Surrogate-model predictions

Q: What does ML-HSE06 give for the complex formed by Sr at the Hf position and Ni at the Hf position in m-HfO₂?
A: The binding energy (positive if they attract) (between neutral defects) is 1.32 eV.

Q: What does ML-predicted HSE06 give for interstitial Cr next to interstitial Cr in diamond cubic Si (Fd-3m)?
A: The binding energy (positive if they attract) (Cr_i(0) + Cr_i(0) → Cr_i–Cr_i(0)) is 0.98 eV.

Task: estimate the ML-estimated HSE06 result for the complex formed by W at the In position and Sc at the In position in monoclinic GaInO₄Zn (#10) (chemically ordered alloy).
Answer: binding energy (positive if they attract) (Fermi level at mid-gap) 0.17 eV

Q: What does estimated HSE06 give for C on N's site next to Sn on Al's site in wurtzite AlN (P63mc)?
A: The binding energy (positive if they attract) (C_N(-1) + Sn_Al(-1) → C_N–Sn_Al(-2)) is -0.07 eV.

Task: estimate the ML-estimated HSE06 result for the complex formed by a Mn interstitial defect and Si at the Ti position in rutile O₂Ti.
Answer: binding energy (positive if they attract) (between neutral defects) 0.29 eV

Q: What does ML-estimated HSE06 give for the complex formed by Fe at the Al position and B at the Al position in sapphire (Al₂O₃)?
A: The binding energy (positive if they attract) (B_Al(+1) + Fe_Al(+2) → B_Al–Fe_Al(+3)) is -0.07 eV.

Task: estimate the ML-predicted HSE06 result for the complex formed by an In antisite on the P site and As at the In position in InP.
Answer: binding energy (positive if they attract) (Fermi level at the conduction band's bottom) 1.45 eV

Task: estimate the estimated HSE06 result for the complex formed by a N vacancy and Hf at the Ga position in GaN.
Answer: binding energy (positive if they attract) (Fermi level at the conduction band's bottom) 1.16 eV

Q: What does ML-estimated HSE06 give for the complex formed by a H interstitial defect and Mg at the Zn position in zinc blende SZn (#216)?
A: The binding energy (positive if they attract) (Mg_Zn(0) + H_i(+1) → Mg_Zn–H_i(+1)) is 0.18 eV.

Task: estimate the estimated HSE06 result for the complex formed by a Mn interstitial defect and Hf at the Zr position in m-O₂Zr.
Answer: binding energy (positive if they attract) (Fermi level at mid-gap) 0.05 eV

Task: estimate the ML-predicted HSE06 result for the complex formed by a Ni interstitial defect and N at the O position in rhombohedral AlLaO₃ (#167).
Answer: binding energy (positive if they attract) (Fermi level at mid-gap) 0.64 eV

Q: What does estimated HSE06 give for the complex formed by a N interstitial defect and N at the O position in cubic O₃Y₂?
A: The binding energy (positive if they attract) (N_O(+2) + N_i(+2) → N_O–N_i(+4)) is 0.78 eV.